Estimates, from a fitted model

# ML-estimated highest optical mode frequency [cm^-1]; ML-estimated bulk modulus [GPa]; ML-estimated enthalpy of formation [eV/atom]
Ni(HS)2: 2400 30 -0.33
Pd2F2Fe2OSe2: 530 71 -1.1
orthorhombic La1.75Ce0.25InSi2 [Pbam, orthorhombic]: 340 70 -0.74
RuBe2F6: 840 50 -2.8
ScCN2: 2100 100 -1.0
Lu2MnZnO6: 670 190 -2.9
Sr2TaSi2BiO10: 1000 100 -2.9
YbMnPO: 500 90 -2.0